Compound & Symmetry & Case & Functional & Isotopically pure lattice thermal conductivity [W/(m K)] \\
\hline
HfCrBa$_2$O$_6$ & I4/mmm, tetragonal & T = 300 K & ML-r2SCAN+U & 7.3 \\